Machine-learning estimates, not calculations

YB6(110) deposited on Ag(100) by ML-estimated r2SCAN+rVV10 => W_sep 2 J/m^2
interface between Cd(0001) and SnO2-terminated BaSnO3(001) by ML-estimated r2SCAN+rVV10 (remark: this method failed a lab check: a work of adhesion's change between two substrates) => W_sep 1 J/m^2
Fe4N(111) deposited on TiSe2(0001) by ML-estimated r2SCAN+rVV10 => W_sep 1.8 J/m^2
Fm-3m Au(100) on C2/m NbSb2(20-1) by ML-estimated r2SCAN+rVV10 => W_sep 1.8 J/m^2
Pm-3m CsBr(110) on R-3m CaCN2(01-12) by ML-estimated r2SCAN+rVV10 => W_sep 0.3 J/m^2
CsBr(110) deposited on BaZrN2(001) by ML-estimated r2SCAN+rVV10 => W_sep 0.5 J/m^2
interface between Al(111) and Li2SiO3(100) by ML-estimated r2SCAN+rVV10 (remark: this method failed a lab check: a work of adhesion's change between two substrates) => W_sep 0.5 J/m^2
P63/mcm Hf5Al3N(0001) on Fm-3m Au(111) by ML-estimated r2SCAN+rVV10 => W_sep 3.4 J/m^2
NiAl(110) on Nb2O5(110) (B-type pentoxide structure) by ML-estimated r2SCAN+rVV10 (remark: this method failed a lab check: a work of adhesion's change between two substrates) => W_sep 1 J/m^2
TaSb2(001) deposited on ZnTiO3(10-14) by ML-estimated r2SCAN+rVV10 (remark: this method failed a lab check: work of separation) => W_sep 1.8 J/m^2
GaSb(100) deposited on YInO3(10-10) by ML-estimated r2SCAN+rVV10 => W_sep 1.3 J/m^2
Zr(10-11) deposited on Ni3P(100) by ML-estimated r2SCAN+rVV10 => W_sep 4.6 J/m^2
BaMgF4(010) deposited on ZnSnP2(110) by ML-estimated r2SCAN+rVV10 => W_sep 0.6 J/m^2
Ru(0001) deposited on MoSi2(101) by ML-estimated r2SCAN+rVV10 => W_sep 4.5 J/m^2
YSi(010) deposited on SnO2(110) by ML-estimated r2SCAN+rVV10 (remark: this method failed a lab check: work of separation) => W_sep 2.5 J/m^2
cubic ZnS(110) deposited on LiCoO2(10-14) by ML-estimated r2SCAN+rVV10 => W_sep 0.6 J/m^2